compound	symmetry	method	electronic DOS g(EF) [per eV per atom]
Ca₂Zr₁₆CuN₁₄O₇	P31m	ML-r2SCAN meta-GGA	0.214
Pr4AlSi3	P3m1	ML-r2SCAN meta-GGA	0.530
Ru₃As₂	P-3	ML-r2SCAN meta-GGA	0.568
La₂Pd₃Fe	Fmmm	ML-r2SCAN meta-GGA	0.569
Cr2Te2F3	C2/c	ML-r2SCAN meta-GGA	0.209
Sr₄Mg₂Rh₇Au₇	I-4m2	ML-r2SCAN meta-GGA	0.588
MnMgB	Cmcm	ML-r2SCAN meta-GGA	0.353
Ti2Cu4ZnIn	I4/mmm	ML-r2SCAN meta-GGA	0.382